Rough figures, taken from calculations and perturbed at random

Crystal, Symmetry, Case, Method, Remark, Result
wurtzite GaN, -, Cd_Ga-Mn_Ga complex, approximate HSE06, -, pair binding energy at total charge -2 -0.64 eV
monoclinic HfO2, P21/c, Lu in place of one Hf atom next to substitutional W on the Hf sublattice, approximate HSE06, -, ε(0/-1) referenced to the valence band edge 3.99 eV
beta-Ga2O3, C2/m, Sn_Ga-H_i pair, approximate HSE06, -, "energy lowering upon pairing, Sn_Ga(+1) + H_i(+1) + 2 e⁻ → Sn_Ga–H_i(0) -0.1 eV"
"Hf0.5Zr0.5O2 in hafnia's polar orthorhombic form, with Hf and Zr in alternate (001) planes", -, O vacancy as a nearest neighbour of the Hf monovacancy, approximate HSE06, v_Hf can rearrange into a lower defect, charge-conserving binding energy for v_Hf(-4) + v_O(+2) → v_Hf–v_O(-2) 2.87 eV
3C-SiC, -, empty Si lattice site adjacent to an extra H atom between lattice sites, approximate HSE06, v_Si–H_i(+1) can rearrange into a lower defect; v_Si–H_i can rearrange into a lower defect, transition level above valence band (+1/0) 0 eV
α-quartz SiO2, P3221, extra O atom between lattice sites directly beside an extra H atom between lattice sites, approximate HSE06, -, binding energy in the neutral charge state 4.14 eV
β-Si3N4, -, B on Si's site next to C on N's site, approximate HSE06, -, reaction energy gain for B_Si(-1) + C_N(-1) → B_Si–C_N(-2) -0.81 eV
alpha-Al2O3, R-3c, Mg on Al's site next to Mg on Al's site, approximate HSE06, the host may rearrange around Mg_Al–Mg_Al(+2), reaction energy gain for Mg_Al(+1) + Mg_Al(+1) → Mg_Al–Mg_Al(+2) -0.11 eV
cubic Sc2O3, -, 1NN complex of a single F atom replacing O with F on the O sublattice, approximate HSE06, -, binding energy of the neutral pair 0.49 eV
hexagonal BN, -, empty N lattice site paired with a single C atom replacing N at nearest-neighbour distance, approximate HSE06, -, complex binding energy for total charge +1 0.18 eV
GaAs, F-43m, "Ru migration by the interstitial mechanism, zinc-blende, charge 0, unpaired electrons: 2", approximate r2SCAN, "The search reached its limit of time before it had tried every likely hop, so a lower path is likelier than usual", energy barrier for diffusion (excluding formation) (in all three dimensions) 0.4 eV
wurtzite BeO, -, complex of substitutional B on the Be sublattice and a V_Be vacancy, approximate HSE06, -, 0/-1 transition level relative to the CBM (downward) 7.7 eV
molybdenite (MoS2), P63/mmc, C_S-Ta_Mo complex, approximate HSE06, -, fixed-charge binding energy for C_S(0) + Ta_Mo(-1) → C_S–Ta_Mo(-1) -0.05 eV
SnO2, P42/mnm, "Si_Sn bound to a nearest-neighbour Sn vacancy with charge -4, rutile", approximate r2SCAN, -, migration barrier (along [0 0 1]) 2.64 eV
2H-WSe2, -, Nb on W's site next to a vacancy of Se, approximate HSE06, -, E_B (neutral) 0.22 eV
diamond cubic Si, -, Sb on Si's site next to Te on Si's site, approximate HSE06, -, E(+1/0) − E_VBM 1.18 eV
WS2, P63/mmc, "interstitial zinc diffusion, bulk 2H, charge +2", approximate r2SCAN, -, activation energy for migration (within the (0 0 1) plane) 0.58 eV
ZnS, -, "interstitial Si atoms in the 0 charge state, zinc-blende", approximate r2SCAN, At the highest saddle the closed shell isn't the lowest electronic state, activation energy for migration (in all three dimensions) 0.6 eV
InGaAs2, -, "0 state of interstitial Ni atoms, ordered zinc-blende", approximate r2SCAN, -, migration barrier (in all three dimensions) 0.82 eV
hexagonal La2O3, -, carbon at an oxygen site, approximate HSE06, the host may rearrange around C_O(+4); the host may rearrange around C_O(+2), transition level for +4/+2 relative to the VBM 2.66 eV
LaAlO3, R-3c, "Mn_i carrying total charge 0, rhombohedral, unpaired electrons: 1", approximate HSE06, -, long-range migration barrier (along [1 2 -1]) 2.09 eV
wurtzite ZnO, P63mc, Mg on the Zn sublattice with Na occupying one Zn site as its nearest neighbour, approximate HSE06, a level of Mg_Zn–Na_Zn(0) may be missing; a level of Na_Zn may be missing, stabilization energy of the pair in Mg_Zn(0) + Na_Zn(-1) + h⁺ → Mg_Zn–Na_Zn(0) 0.61 eV
bixbyite In2O3, Ia-3, C_O-F_O complex, approximate HSE06, the host may rearrange around C_O–F_O(+5); C_O–F_O(+5) may not be converged; the host may rearrange around C_O(+4), "complex binding energy, C_O(+4) + F_O(+1) → C_O–F_O(+5) -1.44 eV"
wurtzite AlN, -, diffusing B interstitials [+3], approximate r2SCAN, -, migration enthalpy (within the (0 0 1) plane) 0.83 eV
"crystalline InGaZnO4, with Ga and Zn ordered in rows", -, substitutional F on the O sublattice next to N on the O site, approximate HSE06, -, neutral complex dissociation energy 1.34 eV
HfSiO4, I41/amd, first-neighbour pair formed by the H_i defect and the P_Si substitutional defect, approximate HSE06, -, pair binding energy (P_Si(-1) + H_i(-1) → P_Si–H_i(-2)) -0.04 eV
hexagonal GeO2, -, single F atom replacing O immediately neighbouring Y at a site normally held by Ge, approximate HSE06, Y_Ge can rearrange into a lower defect, energy gain upon F_O(+1) + Y_Ge(0) → F_O–Y_Ge(+1) 1.37 eV
ZnTe, F-43m, "migration of interstitial tin, zinc-blende, charge 0", approximate r2SCAN, -, migration barrier (in all three dimensions) 0.1 eV